1. triclinic MoO3 [P-1]: ML-r²SCANh (remark: without LO-TO splitting) top optical phonon 1052 cm⁻¹
2. P2/c magnesium tungstate (010)/P213 iron monosilicide (100) stack: ML-r²SCAN+rVV10 (remark: this method failed a lab check) work of separation 1.2 J/m²
3. Pnma SrNbO3(010)/I4/mmm indium(101) stack: ML-r²SCAN+rVV10 (remark: this method failed a lab check) work of separation 1.2 J/m²
4. triclinic Ag2U3O8(MnO3)2 [P-1]: ML-r2SCAN predicted band gap 1.1 eV
5. germanium in cobalt at 550 K: ML-r2SCAN free energy of segregation to grain boundaries -0.3 eV
6. a-Zr–Ca–O–N (27.7 at.% Zr, 9.7 at.% Ca, 57.6 at.% O and 5 at.% N): ML-r²SCAN+rVV10 (remark: a learned potential made the glass) Young's modulus 119 GPa
7. rhombohedral Tl35Tc7BPd4Au15 [R3m]: ML-r2SCAN predicted band gap 0.0 eV
8. AcRhH6 [R-3m]: ML-r2SCAN hole mass 0.7 m_e
9. cubic Ti4Cu8Al3Sn [Pm-3m], (111) facet: ML-PBEsol work function 4.3 eV
10. CsCuMoO4 [I-4], (100) surface, from the bulk band edges: ML-r2SCAN ionization potential 5.1 eV
11. a-Ga–Zn–Y–O (22.6 at.% Ga, 12.8 at.% Zn, 7.2 at.% Y and 57.4 at.% O): ML-r²SCAN+rVV10 (remark: a learned potential made the glass) Young's modulus 103 GPa
12. trigonal ErMg2SeS2 [P-3m1]: ML-r2SCAN plasma frequency 3.7 eV
13. monoclinic Sr4Sb2O9 [P21/c], (011) facet, from the bulk band edges: ML-HSE06 ionization potential 5.8 eV
14. a-Si–Ba–O (21.3 at.% Si, 18.1 at.% Ba and 60.6 at.% O): ML-r²SCAN+rVV10 (remark: a learned potential made the glass) formation energy -3.2 eV/atom
15. orthorhombic BaBrI [Pnma], (100) facet, from the bulk band edges: ML-HSE06 ionization potential 7.4 eV
16. InGaAs (In fraction 0.25)/InGaAs (In fraction 0.3125) heterojunction on a (110) GaAs substrate: ML-HSE06 + SOC (remark: this method failed a lab check) hole barrier from the first layer into the second 0.0 eV
17. triclinic AgLiSb2Se4 [P1]: ML-r2SCAN electronic permittivity 11
18. a-GaAsSeS (atomic ratio Ga:As:Se:S = 11:22:29:38): ML-HSE06 (remark: a learned potential made the glass) predicted gap without tail states 2.2 eV
19. I4/mmm OsAl2(001)/I-42d zinc germanium phosphide (100) junction: ML-r²SCAN+rVV10 with HSE06 band edges valence offset (film less substrate) -0.1 eV
20. cobalt aluminide (110)/zinc blende-type silicon carbide (110) interface: ML-r²SCAN+rVV10 (remark: this method failed a lab check) work of separation 3.3 J/m²
21. orthorhombic Ce2Ni3Si5 [Ibam]: ML-r2SCAN plasma frequency 2.2 eV
22. Fd-3m silicon(110)/I4/mmm OsIn2(101) junction: ML-r²SCAN+rVV10 with HSE06 band edges valence offset (film less substrate) -0.1 eV
23. amorphous Si60Co21Li19 oxide: ML-r2SCAN (remark: a learned potential made the glass) static dielectric constant 5.9
24. tetragonal La2Pd3AlGa4 [P-4m2]: ML-r2SCAN predicted band gap 0.0 eV